Approximate values from a learned model for materials that may not exist (not calculations)

We ran ML-DFT (r2SCAN) on AuAgHf4N2 (Amm2) and found that its bulk modulus is 179 GPa.

We ran ML-hybrid DFT (HSE06) on a (3 0 1) slab of NbSm3O7 (P-1) (from the bulk band edges) (remark: 4f levels left out) and found that its VBM depth below vacuum is 7.11 eV.